Machine-learning estimates (not first-principles results)

compound  theory  remark  Schottky barrier Φn [eV]
NdCd(100)/BaSnO3(110), lattice match 3  ML-r²SCAN+rVV10 with HSE06 band edges  this method failed a lab check; 4f levels left out  -0.84
Sc5Si3(10-10)/SnSb2Te4(0001)  ML-r²SCAN+rVV10 with HSE06 band edges  this method failed a lab check  -0.06
TiAl3(112)/rhombohedral Ga2O3(01-12)  ML-r²SCAN+rVV10 with HSE06 band edges  this method failed a lab check  0.61
Ni3Sn4(100)/Cu2SnS3(010)  ML-r²SCAN+rVV10 with HSE06 band edges  this method failed a lab check  0.00